Rough figures, taken from calculations and perturbed at random.

Approximate hybrid DFT (HSE06) predicts the metastable transition level below conduction band (-1/-2) for a fluorine–scandium defect pair (Fᵢ–Sc_Si) in 4H-SiC to be about 1.83 eV.
If you need the metastable transition level below conduction band (+7/+6) for a carbon–carbon defect pair (CO–CO) in monoclinic ZrO₂ (remark: C_O–C_O(+6) may not be converged; a level of C_O–C_O may be missing), approximate hybrid DFT (HSE06) gives 4.6 eV.
As for a vacancy–vacancy defect pair (VO–VLa) in hexagonal La₂O₃ (remark: v_La–v_O(-5) may not be converged), the metastable transition level below conduction band (-4/-5) with approximate hybrid DFT (HSE06) comes out at about 0.2 eV.
For a system consisting of a nitrogen–aluminum defect pair (NO–AlSi) in ZrSiO₄ (No. 141) (remark: the host may rearrange around Al_Si–N_O(+2)), the approximate hybrid DFT (HSE06) metastable transition level below conduction band (+2/+1) is about 3.4 eV.
Checked the approximate hybrid DFT (HSE06) metastable transition level below conduction band (-3/-4) for a strontium–barium defect pair (SrHf–BaHf) in monoclinic HfO₂ (No. 14) and got 3.85 eV.
Q: What is the approximate hybrid DFT (HSE06) metastable transition level below conduction band (-2/-3) for an yttrium–strontium defect pair (YHf–SrHf) in monoclinic HfO₂? A: 4.2 eV.
Approximate hybrid DFT (HSE06) puts the metastable transition level below conduction band (-2/-3) for a tin–boron defect pair (SnSi–BSi) in α-quartz SiO₂ (No. 154) (remark: the host may rearrange around B_Si–Sn_Si(-3); B_Si–Sn_Si(-3) may not be converged) at about 1.5 eV.
The value we adopt for the approximate hybrid DFT (HSE06) metastable transition level below conduction band (-2/-3) of an oxygen–zirconium defect pair (Oᵢ–Zr_La) in A-La₂O₃ (remark: the host may rearrange around Zr_La–O_i(-3)) is about 0.04 eV.
The approximate hybrid DFT (HSE06) data give the metastable transition level below conduction band (-1/-2) for a vacancy–germanium defect pair (VZr–GeZr) in baddeleyite (ZrO₂) (remark: the host may rearrange around Ge_Zr–v_Zr(-2)) as 3.49 eV.
